Surrogate-model predictions

1. zinc-blende GaAs (space group F-43m), nitrogen at an arsenic site beside fluorine on the arsenic site: ML-estimated HSE06 binding energy (positive if they attract) (between neutral defects) 0.5 eV
2. beta-Si3N4, Se on N's site next to a vacancy of N: ML-HSE06 binding energy (positive if they attract) (Se_N(-1) + v_N(-2) → Se_N–v_N(-3)) 1.37 eV